ML estimates for possibly hypothetical materials (not first-principles results).

triclinic Fe15RuZn40 (#1) | ML-DFT-r2SCAN | lead of parallel spins over the best other order 3 meV per magnetic atom
rhombohedral As4HgSb2Si3 (#160) | ML-DFT-r2SCAN | hole polaron mass 0.47 m_e
orthorhombic Ga2Pd3Sc (#66) | ML-DFT-r2SCAN | elastic constant (C66) 55.0 GPa
orthorhombic Ni3RhSi4 (#31) | ML-DFT-r2SCAN | elastic constant (C13) 134 GPa
tetragonal AuCo3InPt9 (#123) | ML-DFT-r2SCAN | net moment 0.584 μB/atom
tetragonal AlNi8 (#139) | ML-DFT-r2SCAN | predicted band gap with spin-orbit coupling 0.00 eV
Pm-3m BaZrO3(100) on Fm-3m BaF2(111) | ML-r²SCAN+rVV10 | interface dipole 0.44 eV
rhombohedral Fe12Ga2Mn6Ru3Zn (#166) | ML-DFT-r2SCAN | elastic constant (C12) 105 GPa
tetragonal AgGaS4Si (#82), Si on the Ga site (SiGa), growth conditions giving the lowest defect formation energy | ML-r²SCAN with HSE06 band edges (remark: further charges may be stable) | formation energy with Fermi level at valence band top (charge +1) -1.14 eV
orthorhombic CrGa3Pt2 (#26) | ML-DFT-r2SCAN | lowest plasmon 17.0 eV
tetragonal GaMnSn (#139) | ML-DFT-r2SCAN | cohesive energy 3.17 eV/atom
triclinic MgSe3Zn2 (#1) | ML-r²SCAN+rVV10 | distance to the next conduction band 1.16 eV
rhombohedral Ca3IrO6Y (#167) | ML-DFT-r2SCAN | electron polaron binding 249 meV
LiInTi2O6 (Pmc21) | ML-r²SCAN shifted to the HSE06 gap | refractive index at 589 nm (along c) 2.21
orthorhombic NVZr (#62) | ML-DFT-r2SCAN | vibrational free energy (1000 K) -223 meV/atom
monoclinic C16H16CaO10S (#5) | ML-DFT-r2SCAN | r2SCAN gap without the coupling 3.86 eV